Surrogate-model predictions.

With ML-DFT (r2SCAN), we obtain for Mn<sub>6</sub>Co<sub>4</sub>PbS<sub>24</sub> (space group Pnma) a modulus of rigidity of 40.0 GPa.
Calculations on the (01-15) HoAgO<sub>2</sub> surface (space group R-3m) with ML-RPBE yield a ΔE_OH* (RPBE) of 0.74 eV.
Calculations on CsLi<sub>4</sub>I<sub>7</sub> (space group Immm) with ML-hybrid DFT (HSE06) yield an estimated E<sub>gap</sub> of 2.30 eV.
With an ML model of a dielectric-dependent hybrid+SOC, we obtain for a β-Al<sub>0.25</sub>In<sub>0.5</sub>Ga<sub>1.25</sub>O<sub>3</sub>/β-(Al<sub>0.625</sub>Ga<sub>0.375</sub>)<sub>2</sub>O<sub>3</sub> heterostructure (substrate: β-Al<sub>0.75</sub>In<sub>0.25</sub>GaO<sub>3</sub>(−201)) (remark: this method failed a lab check) a conduction band offset of β-Al<sub>1.25</sub>Ga<sub>0.75</sub>O<sub>3</sub> with respect to β-Al<sub>0.25</sub>In<sub>0.5</sub>Ga<sub>1.25</sub>O<sub>3</sub> of 1.04 eV.
With ML-DFT (r2SCAN), we obtain for amorphous aluminum titanium silicon oxynitride (Ti/(Al+Ti+Si) = 0.21, Si/(Al+Ti+Si) = 0.2, N/(N+O) = 0.5) (remark: a learned potential made the glass) a static dielectric constant of 12.5.
Calculations on Ti on Te's site in Ba2OTe (space group P4/nmm) with ML-DD-RSH-CAM (remark: further charges may be stable) yield a (1+/0) level relative to the valence band maximum of 2.56 eV.
With ML-DD-RSH-CAM, we obtain for interstitial H in In2AlAs3 (space group Cmc21) (remark: further charges may be stable) a (1+/0) level relative to the valence band maximum of 0.99 eV.
With ML-DFT (r2SCAN), we obtain for a-Si<sub>0.85</sub>Ti<sub>0.15</sub>O<sub>2</sub> (remark: a learned potential made the glass) a ΔE<sub>form</sub> of -2.94 eV/atom.
With ML-hybrid DFT (HSE06), we obtain for ZnPO3 (space group C2/c) an electronic part of the relative permittivity (ε<sub>el</sub>) of 2.95.
Calculations on Hf4Cr4Si3As2C2 (space group R3m) with ML-PBEsol+SOC yield an electron-phonon resistivity at 300 K of 103 uOhm cm.
With ML-DFT (r2SCAN), we obtain for Y<sub>2</sub>Au<sub>3</sub>Si<sub>2</sub> (space group R-3m) an ω<sub>p</sub> of 3.53 eV.
With ML-r2SCAN, quasi-harmonic to first order, we obtain for GdMg<sub>8</sub>Al<sub>7</sub>InB<sub>7</sub>O<sub>32</sub> (space group P-1) an α<sub>V</sub>/3 at 300 K (r2SCAN) of 6.2 ppm/°C.
Calculations on CsYSe<sub>2</sub> (space group R-3m) with ML-r2SCAN and r2SCAN+rVV10 yield an electronic part of the relative permittivity (ε<sub>el</sub>) of 5.04.
Calculations on La<sub>2</sub>Y<sub>9</sub>Al<sub>25</sub>Fe<sub>2</sub> (space group P2/c) with ML-DFT (r2SCAN) yield a modulus of rigidity of 58 GPa.
Calculations on K<sub>2</sub>PdSb<sub>2</sub> (space group Cmcm) with ML-r2SCAN+rVV10 yield an electron band mass of 0.59 m0.
Calculations on Zr2CNi (space group P4/mmm) with ML-r2SCAN, from the Fermi surface yield a mean plasma frequency of 4.30 eV.